Neural-network predictions for real and hypothetical materials

Q: What does ML-r2SCAN give for amorphous Se46Sc35La19 oxide (remark: a learned potential made the glass)?
A: The predicted Eg including tail states is 3.45 eV.

Task: estimate the ML-r2SCAN result for Th2Ru2In (#65).
Answer: plasma energy ħω_p 3.84 eV

Task: estimate the ML-r2SCAN result for In2AsP (001) with a VRh overlayer.
Answer: interface energy 0.18 J/m²

Q: What does ML-HSE06 give for Ca4ZnO5 (#166)?
A: The optical dielectric constant is 3.60.

Q: What does ML-r²SCAN+rVV10 give for a Be (0001)/Al-terminated AlB2 (0001) stack (remark: this method failed a lab check)?
A: The work of separation is 2.41 J/m².

Task: estimate the ML-r2SCAN result for HfTa3Co8 (#160).
Answer: shear modulus 98 GPa

Task: estimate the ML-r²SCAN+rVV10 result for Pt3P4 (P21/c).
Answer: shear modulus 105 GPa

Task: estimate the ML model of a dielectric-dependent hybrid + SOC result for SrSnO3/BiScO3 on PbHf0.5Ge0.5O3(001) (remark: this method failed a lab check).
Answer: valence-band edge of the first layer above that of the second layer -1.53 eV

Q: What does ML-r2SCAN give for Mg3CdZn12S16 (I-43m)?
A: The CBM effective mass is 0.230 mₑ.

Q: What does ML-r²SCAN+rVV10 with HSE06 band edges give for the single-layer GeSe/Pt (110) interface (remark: this method failed a lab check)?
A: The Ec − EF at the interface is 0.90 eV.

Q: What does ML-r2SCAN give for BaSr2Cu (#139)?
A: The plasma energy ħω_p is 2.77 eV.

Task: estimate the ML-r2SCAN result for Sc2Ti5WN8 (C2/m).
Answer: predicted energy gap 0.00 eV

Task: estimate the ML-r2SCAN result for Ni2MnSn (100) (#225).
Answer: work function φ 4.31 eV

Task: estimate the ML-r²SCAN+rVV10 with HSE06 band edges result for Te on Al's site in InAlTe3 (Cc) (remark: further charges may be stable).
Answer: trap level Et − Ev (0/−1) 0.62 eV

Task: estimate the ML-r2SCAN result for amorphous Si0.87Ta0.07Ti0.06O2.04 (remark: a learned potential made the glass).
Answer: formation energy E_f -2.94 eV atom⁻¹

Task: estimate the ML-r2SCAN result for SrHfB2Mo3C2 (10-1) (#7).
Answer: surface energy per unit area 1.69 J/m²